Neural-network predictions for real and hypothetical materials (not simulated directly)

crystal & space group & functional & predicted band gap [eV] \\
\hline
MgIr₂Zn₅ & Pmm2 & ML-HSE06 & 0.0 \\
SrAgVO4 & P21/m & ML-HSE06 & 4.1 \\
LaCo₂GeN & Cmcm & ML-HSE06 & 0.0 \\
KCuZnTe₂ & Pnma & ML-HSE06 & 1.6 \\